Machine-learning estimates, not calculations

{"formula": "TiGe2(111)/SrAs(10-10) junction", "xc": "surrogate r2SCAN+rVV10", "remark": "this method failed a lab check: work of separation", "work of separation per unit area [J/m^2]": 1.48}
{"formula": "Ti3Al(0001)/SrTl(111) junction", "xc": "surrogate r2SCAN+rVV10", "work of separation per unit area [J/m^2]": 2.36}
{"formula": "Ir(100)/As(0001) junction", "xc": "surrogate r2SCAN+rVV10", "work of separation per unit area [J/m^2]": 2.77}
{"formula": "Cu(111)/Ti5Si3(0001) junction", "xc": "surrogate r2SCAN+rVV10", "work of separation per unit area [J/m^2]": 3.15}